Estimates from a network trained on simulations for materials that may not exist (not calculations).

* Al3Ca on amorphous HfO2: ML-r²SCAN (remark: a learned potential made the glass; this method failed a lab check) effective work function (EWF) 3.28 eV
* Zr3Ta deposited on amorphous ZrO2: ML-r²SCAN (remark: a learned potential made the glass; this method failed a lab check) effective work function (EWF) 3.73 eV